Estimated by a model fitted to DFT

alpha-quartz SiO2 (P3221), interstitial K next to interstitial O / ML-predicted HSE06 (remark: shallow levels aren't counted) / (2+/+) double donor level below the conduction band: 7.78 eV
sapphire (alumina), Cl$_{O}$–Mo$_{Al}$ / ML-estimated HSE06 (remark: shallow levels aren't counted) / (+/0) donor level below the conduction band: 2.58 eV
monoclinic HfO2 (P21/c), N on O's site next to Na on Hf's site / ML-estimated HSE06 (remark: shallow levels aren't counted) / (0/-) acceptor level below the conduction band: 3.41 eV